Estimates for ideal, clean interfaces

Crystal, Method, Remark, Work of separation [J/m²]
orthorhombic PdGe (011)/hexagonal Mg (0001) interface, ML-predicted r²SCAN+rVV10, -, 1.73
tetragonal Ta2B (101)/hexagonal Ti2InN (10-10) interface, ML-predicted r²SCAN+rVV10, -, 2.56
orthorhombic PtSi (011)/antiferroelectric PbZrO3 (011) interface, ML-predicted r²SCAN+rVV10, this method failed a lab check: work of separation, 1.45
Pm-3n W(100) on I4/mmm CsAuCl3(001), ML-predicted r²SCAN+rVV10, this method failed a lab check: work of separation, 0.66
face-centered cubic Rh (100)/zircon-type ThSiO4 (110) interface, ML-predicted r²SCAN+rVV10, this method failed a lab check: work of separation, 1.4
Pt(001) on YAlO3(001) (orthorhombic perovskite structure), ML-predicted r²SCAN+rVV10, this method failed a lab check: a work of adhesion's change between two substrates, 1.64
cubic LiBr (100)/hexagonal ZnO (11-20) interface, ML-predicted r²SCAN+rVV10, -, 1.25
cubic ScPt (110)/hexagonal WC (10-11) interface, ML-predicted r²SCAN+rVV10, -, 3.37
Pmmn Cu3Sn(001) on Pm-3m TiTc(100), ML-predicted r²SCAN+rVV10, -, 3.33
hexagonal La (0001)/tetragonal TaRu (111) interface, ML-predicted r²SCAN+rVV10, -, 3.71
trigonal Li2ZrF6 (10-10)/orthorhombic Ba2ZnAs2 (010) interface, ML-predicted r²SCAN+rVV10, -, 0.62
body-centered cubic W (111)/tetragonal NbPd3 (101) interface, ML-predicted r²SCAN+rVV10, -, 5.58
cubic ZnSe (110)/rhombohedral CaSnF6 (01-12) interface, ML-predicted r²SCAN+rVV10, -, 0.48
NaCl-type TbAs (100)/trigonal SrZn2As2 (10-11) interface, ML-predicted r²SCAN+rVV10, this method failed a lab check: work of separation, 0.84
hexagonal NiSb (10-11)/hexagonal MoP (10-10) interface, ML-predicted r²SCAN+rVV10, -, 2.4
cubic RbH (110)/hexagonal K3Bi (10-10) interface, ML-predicted r²SCAN+rVV10, -, 0.34
Sc (0001)/Hf-terminated SrHfO3 (010) (orthorhombic perovskite type) interface, ML-predicted r²SCAN+rVV10, this method failed a lab check: a work of adhesion's change between two substrates, 1.81
I4/mcm Mo2B(101) on Im-3m Li(110), ML-predicted r²SCAN+rVV10, -, 2.35
R-3 Mo3Te4(10-11) on Pbcm TlF(100), ML-predicted r²SCAN+rVV10, this method failed a lab check: work of separation, 0.36
body-centered cubic K (100)/CsCl-type ErMg (100) interface, ML-predicted r²SCAN+rVV10, -, 0.73
hexagonal ZrB2 (11-20)/orthorhombic IrGe (011) interface, ML-predicted r²SCAN+rVV10, -, 4.3
C2/m Ga4GeO8(001) on I4/mmm PbF4(001), ML-predicted r²SCAN+rVV10, -, 1.39
P-3m1 CaMg2Bi2(0001) on Fm-3m Cs2PbCl6(111), ML-predicted r²SCAN+rVV10, -, 1.24
cubic CoGa (110)/rock-salt NiO (100) interface, ML-predicted r²SCAN+rVV10, this method failed a lab check: work of separation, 1.1